Machine-learning estimates, not calculations

bulk 2H-WSe2, scandium at a tungsten site paired with a Sr_W substitution / surrogate HSE06 (remark: shallow levels aren't counted) / ε(-1/-2) measured down from the conduction band edge: 0.51 eV
4H-SiC, Pt occupying one C site paired with the Si vacancy at nearest-neighbour distance / ML-HSE06 (remark: shallow levels aren't counted) / +3/+2 level below the conduction band minimum: 2.88 eV
monoclinic HfO2 (P21/c), In substituting for Hf as a nearest neighbour of one La atom in place of a host Hf atom / ML-HSE06 (remark: shallow levels aren't counted) / distance of the +1/0 level below the conduction band: 5.34 eV
HfZrO4 (Pc), P_Hf-W_Zr pair, an ordered alloy / ML-predicted HSE06 (remark: shallow levels aren't counted) / ε(+3/+2) measured down from the conduction band edge: 2.34 eV
α-Al2O3, single Mg atom replacing Al adjacent to Sc substituting for Al / ML-estimated HSE06 (remark: shallow levels aren't counted) / distance of the 0/-1 level below the conduction band: 7.22 eV
monoclinic ZrO2 (P21/c), F on O's site next to interstitial Cl / ML-estimated HSE06 (remark: shallow levels aren't counted) / distance of the +1/0 level below the conduction band: 2.01 eV
β-Si3N4, first-neighbour pair formed by the O interstitial and Li on the Si sublattice / surrogate HSE06 (remark: shallow levels aren't counted) / transition level below conduction band (-3/-5): 1.87 eV
SiGe, ordered as zinc blende (the real alloy is random), one N atom in an interstitial position immediately neighbouring the As_Si substitutional defect / estimated HSE06 (remark: shallow levels aren't counted) / E_C − ε(+1/0): 0.97 eV
α-quartz SiO2, Sb on Si's site next to interstitial Be / estimated HSE06 (remark: shallow levels aren't counted) / CBM-referenced depth of ε(+3/+1): 5.98 eV
rhombohedral LaAlO3 (R-3c), Zn_La-Zr_Al pair / ML-HSE06 (remark: shallow levels aren't counted) / 0/-2 transition level relative to the CBM (downward): 0.43 eV